Surrogate-model predictions

Q: What does ML-predicted r²SCAN+rVV10 give for Cu3Au(110) on top of CuInTe2(110) (remark: this method failed a lab check: work of separation)?
A: The work of separation is 1.6 J/m².

Q: What does ML-predicted r²SCAN+rVV10 give for Pd2Si(0001) with a Rh(111) overlayer (remark: this method has passed no lab check, and failed one on pairs that react)?
A: The work of separation is 3.6 J/m².